NaBaBiMoO6 in P1 by ML-r²SCAN → energy of formation -2.20 eV per atom
Mg3Pt7Ag4 in Cmmm, (010) surface by ML-r²SCAN → work function 4.56 eV